Estimated by a model fitted to DFT

compound; symmetry; case; theory; result
diamond cubic Si; Fd-3m; Te on Si's site next to interstitial vanadium (V, which isn't a vacancy); ML-DFT-HSE06; binding energy (positive if they attract) (between neutral defects) 0.98 eV
monoclinic ZrO2; P21/c; Ba_Zr substitutional defect in the first coordination shell of W occupying one Zr site; surrogate HSE06; binding energy associated with Ba_Zr(-2) + W_Zr(+1) → Ba_Zr–W_Zr(-1) 0.7 eV
α-Al2O3; -; Sr substituting for Al and substitutional La on the Al site on neighbouring sites; ML-HSE06; binding energy for all-neutral constituents 0.63 eV
α-GaN; -; substitutional Na on the Ga site immediately neighbouring substitutional Na on the Ga site; estimated HSE06; defect-pair binding energy for Na_Ga(-2) + Na_Ga(-1) → Na_Ga–Na_Ga(-3) -0.4 eV
SiGe, ordered as zinc blende (the real alloy is random); -; Be on Ge's site next to P on Ge's site; estimated HSE06; fixed-charge binding energy for Be_Ge(-2) + P_Ge(+1) → Be_Ge–P_Ge(-1) 0.59 eV
HfO2; Pca21; Se at an O site beside S in place of one O atom; ML-predicted HSE06; complex binding energy for total charge -2 0.71 eV
zinc-blende GaAs; F-43m; Ge on Ga's site next to interstitial K; ML-predicted HSE06; energy released by the reaction Ge_Ga(+1) + K_i(+1) + 2 e⁻ → Ge_Ga–K_i(0) -0.06 eV
beta-Ga2O3; C2/m; interstitial F next to interstitial vanadium (V, which isn't a vacancy); surrogate DFT-HSE06; binding energy (positive if they attract) (Fermi level at mid-gap) 1.42 eV